Values estimated by a neural network for materials that may not exist:

Fm-3m K2SnCl6(111) on R-3m NaYS2(0001) by ML-r2SCAN+rVV10 => dipole-induced potential shift at the interface 1.18 eV
I41md NbP(101) on Fd-3m Ge(100) by ML-r2SCAN+rVV10 => dipole-induced potential shift at the interface 0.03 eV